Estimates for ideal, clean interfaces

Compound, Functional, Remark, Work of separation [J/m²]
Zn(0001) covered by Ti4O5(001), ML-r2SCAN+rVV10, -, 1.33
BaSrTi2O6(100) [perovskite (110)] covered by NbAu2(11-20), ML-r2SCAN+rVV10, this method failed a lab check: work of separation, 1.46
C2/m Ni3Sn4(001) on Fm-3m Rh(100), ML-r2SCAN+rVV10, -, 3.75
TaNi3(001) covered by Pt2Ge3(001), ML-r2SCAN+rVV10, -, 3.36
Sb2Se3(101) covered by Fe3Al(100), ML-r2SCAN+rVV10, this method failed a lab check: work of separation, 2.36
BaAg5(10-10) covered by MnPt(101), ML-r2SCAN+rVV10, -, 2.19
Ni3P(110) covered by Sc3InN(100), ML-r2SCAN+rVV10, -, 3.08
I4/mcm TiSb2(110) on I4/mmm Ba2ZnN2(001), ML-r2SCAN+rVV10, this method failed a lab check: work of separation, 0.98
Ag2BaSnSe4(010) covered by Lu(10-10), ML-r2SCAN+rVV10, this method failed a lab check: work of separation, 2.32
I4/mcm Nb5Ge3(110) on Pm-3m FeNi3(110), ML-r2SCAN+rVV10, -, 4.83
Mg2Ge(110) covered by Nb2B3(010), ML-r2SCAN+rVV10, this method failed a lab check: work of separation, 2.49
Al(001) on AlN(11−20) (wurtzite structure), ML-r2SCAN+rVV10, this method failed its lab check, 1.98
Fm-3m NbC(100) on P21 HfZrO4(001) [ferroelectric hafnia (100)], ML-r2SCAN+rVV10, this method failed a lab check: work of separation, 1.8
P-3m1 Ti2O(10-10) on R-3m RbLuO2(0001), ML-r2SCAN+rVV10, this method failed a lab check: work of separation, 0.49
CoGe2(110) covered by RuO2(101), ML-r2SCAN+rVV10, -, 2.37
SrTl(111) covered by Ni2Si(001), ML-r2SCAN+rVV10, -, 2.29
Li(110) covered by NbSe2(0001), ML-r2SCAN+rVV10, -, 2.24
TiGe2(010) covered by TaNi3(010), ML-r2SCAN+rVV10, -, 3.87
Cmce CoGe2(110) on Cmcm Sr2Ta2O7(010), ML-r2SCAN+rVV10, this method failed a lab check: work of separation, 0.74
YAg(110) covered by CoPt(001), ML-r2SCAN+rVV10, -, 3.76
Cmcm Pd3Te2(110) on P63mc ZnO(10-10), ML-r2SCAN+rVV10, this method failed a lab check: work of separation, 1
P-6m2 WC(10-10) on Pm-3m ScPd3(100), ML-r2SCAN+rVV10, -, 4.6
Sc(0001) on top of ζ-Fe2N-type V2C(110), ML-r2SCAN+rVV10, "this method has passed no lab check, and failed one on pairs that react", 3.61
YCuO2(11-20) covered by PbS(100), ML-r2SCAN+rVV10, -, 1.02
Im-3m Mo(110) on Fd-3m LiGa(100), ML-r2SCAN+rVV10, -, 2.88
Cu2HgSiTe4(001) covered by Cr3C2(001), ML-r2SCAN+rVV10, this method failed a lab check: work of separation, 2.32
Immm Nb3B4(001) on Pm-3m CsBr(110), ML-r2SCAN+rVV10, this method failed a lab check: work of separation, 0.56
CaZnF4(001) covered by Mg(10-10), ML-r2SCAN+rVV10, this method failed a lab check: work of separation, 0.78
K2PtS2(001) covered by Sn(110), ML-r2SCAN+rVV10, this method failed a lab check: work of separation, 0.36
Rh(001) on TiO2(110) (brookite structure), ML-r2SCAN+rVV10, this method failed a lab check: a work of adhesion's change between two substrates, 1.59
Pt(111) covered by TiAl3(101), ML-r2SCAN+rVV10, -, 5.1
Pm-3m RuAl(111) on I41/amd TbAsO4(100), ML-r2SCAN+rVV10, this method failed a lab check: work of separation, 1.38